ML-HSE06 hybrid DFT gives SnSi2P4 [I-42m] a density of 3.33 g/cm³. ML-r2SCAN meta-GGA predicts that TiPdCuGa [F-43m] has an absorption of a small sphere in water (700 to 1350 nm) of 5.17 μm²/μm³. ML-r2SCAN+rVV10 gives Ga10Se3O9 [I-42m] a bulk over shear modulus of 2.55. ML-r2SCAN meta-GGA gives Ba3LuSi2O9 [P63/mmc] a bulk over shear modulus of 2.07.